Values estimated by a neural network for real and hypothetical materials (not simulated directly).

ML-r²SCAN gives Sr3La3Y6Zn4In27 [P-6m2] a ħω_p of 2.7 eV.
ML-r²SCAN gives TbIrIn [P-62m] a ħω_p of 3.3 eV.